{"formula": "F11Hf2La", "sg": "Ibam", "xc": "ML-r²SCAN", "electron effective mass [m_e]": 8}
{"formula": "Ba2Ga2Si2Te7Zn3", "sg": "P-1", "xc": "ML-r2SCAN+rVV10", "electron effective mass [m_e]": 0.5}
{"formula": "Br3In2K", "sg": "I4/mmm", "xc": "ML-r2SCAN+rVV10", "electron effective mass [m_e]": 0.4}
{"formula": "AsO2", "sg": "P21/c", "xc": "ML-r2SCAN+U", "electron effective mass [m_e]": 1.2}
{"formula": "AgCl3Rb2", "sg": "P-3m1", "xc": "ML-r2SCAN+rVV10", "electron effective mass [m_e]": 0.4}
{"formula": "C4H8BCl4N5", "sg": "P-1", "xc": "ML-r2SCAN+rVV10", "electron effective mass [m_e]": 7}
{"formula": "Ag2BeS4Si", "sg": "I-4", "xc": "ML-r2SCAN+rVV10", "electron effective mass [m_e]": 0.3}
{"formula": "AsMg4N12P6", "sg": "I-43m", "xc": "ML-r²SCAN", "electron effective mass [m_e]": 2.3}